Surrogate-model predictions

Formula  Theory  Work of separation [J/m²]
V8N (100) on a ZrH2 (101) substrate  ML-estimated r2SCAN+rVV10  3.58